Machine-learning estimates, not calculations

fluorite-type nickel disilicide, nickel-vacancy-assisted migration of nickel-site cadmium by surrogate DFT (r2SCAN) → migration barrier 3.49 eV